Machine-learning estimates for materials that may not exist (not simulated directly):

amorphous Sb21Ge4Te26S49 / ML-r2SCAN+rVV10 (remark: a learned potential made the glass) / density: 4.33 g cm⁻³